Surrogate-model predictions

Calculations on P-3m1 HfS2(0001) on R-3 BaSnF6(11-20) with ML-predicted r2SCAN+rVV10 yield an interfacial work of separation of 0.2 J/m².

Calculations on a P4/mmm TiAl (101)/R-3c Ga2O3 (0001) junction with ML-predicted r2SCAN+rVV10 (remark: this method failed a lab check: work of separation) yield an interfacial work of separation of 2.2 J/m².

With ML-predicted r2SCAN+rVV10, we obtain for P63/mmc Pr(0001) on C2/m TaSb2(10-1) an interfacial work of separation of 2.1 J/m².

With ML-predicted r2SCAN+rVV10, we obtain for a Pnma GeS (100)/P-31m CdAs2O6 (10-11) junction an interfacial work of separation of 0.4 J/m².

Calculations on a P4/mmm FePt (001)/P4mm PbTiO3 (100) junction with ML-predicted r2SCAN+rVV10 (remark: this method failed a lab check: work of separation) yield an interfacial work of separation of 1.8 J/m².

With ML-predicted r2SCAN+rVV10, we obtain for a Pnma SnSe (100)/R-3m KBiS2 (10-14) junction an interfacial work of separation of 0.4 J/m².

Calculations on a Fd-3m YNi2 (111)/Cmc21 BaZnF4 (010) junction with ML-predicted r2SCAN+rVV10 (remark: this method failed a lab check: work of separation) yield an interfacial work of separation of 0.9 J/m².

With ML-predicted r2SCAN+rVV10, we obtain for a Pm-3m ScPt3 (111)/Pm-3n V3Si (111) junction an interfacial work of separation of 4.2 J/m².

With ML-predicted r2SCAN+rVV10, we obtain for a Pm-3m Mg3NF3 (100)/Fd-3m MgAl2O4 (100) junction an interfacial work of separation of 1.5 J/m².

Calculations on a Cmcm KCuO2 (010)/I-42d CdSiAs2 (110) junction with ML-predicted r2SCAN+rVV10 yield an interfacial work of separation of 0.3 J/m².

With ML-predicted r2SCAN+rVV10, we obtain for a Pm-3m VRh3 (110)/F-43m AlP (110) junction (remark: this method failed a lab check: work of separation) an interfacial work of separation of 3.7 J/m².

With ML-predicted r2SCAN+rVV10, we obtain for a P63/m Nb3S4 (11-20)/F-43m ZnSe (110) junction (remark: this method failed a lab check: work of separation) an interfacial work of separation of 0.3 J/m².